Approximate values from a learned model for materials that may not exist (not calculations).

We ran ML-r²SCAN on La5LuSi2O13 (Pm, no. 6) and found that its universal anisotropy index is 0.277.
When Ba4Zr9Cu2Si8 (Pmmm, no. 47) is calculated with ML-r²SCAN, the universal anisotropy index is 0.72.
We ran ML-r²SCAN on BaSm2CoO5 (Pnma, no. 62) and found that its universal anisotropy index is 0.30.
We ran ML-r²SCAN+rVV10 on Sn4AsTeSe2 (P2/m, no. 10) and found that its universal anisotropy index is 1.95.